Surrogate-model predictions

According to ML-r2SCAN+rVV10, tetragonal LuVO4(100) deposited on rhombohedral Ge4As2Te7(0001) has a work of separation per unit area of 0.33 J m⁻². At the ML-r2SCAN+rVV10 level, the WB(112)/In(101) interface (remark: this method has passed no lab check, and failed one on pairs that react) shows an interface separation energy of 1.87 J m⁻². At the ML-r2SCAN+rVV10 level, the Ti-ended Ti2SnC(0001)/Ce(111) interface (remark: this method has passed no lab check, and failed one on pairs that react) shows an interface separation energy of 2.95 J m⁻². According to ML-r2SCAN+rVV10, P63/mmc Ho(0001) on Pnma PtSi(100) has a work of separation per unit area of 4.08 J m⁻².